Machine-learning estimates, not calculations

{"compound": "bixbyite In2O3", "system": "Li_i-O_i associate", "method": "surrogate hybrid DFT (HSE06)", "binding energy for Li_i^1+ + O_i^1+ → (Li_i-O_i)^2+ (positive if bound) [eV]": -0.2}
{"compound": "3C-SiC", "space_group": "F-43m", "system": "F on C's site next to Sn on Si's site", "method": "ML-predicted hybrid DFT (HSE06)", "binding energy for F_C^1+ + Sn_Si^0 → (F_C-Sn_Si)^1+ (positive if bound) [eV]": 1.05}
{"compound": "hexagonal GaN", "system": "Be_Ga-Sr_Ga associate", "method": "estimated hybrid DFT (HSE06)", "binding energy for n-type limit, E_F = E_c (positive if bound) [eV]": -0.12}
{"compound": "diamond cubic Si", "space_group": "Fd-3m", "system": "Au_Si-W_Si associate", "method": "ML-hybrid DFT (HSE06)", "remark": "shallow levels aren't counted", "(0/1+) CTL above the VBM [eV]": 0.49}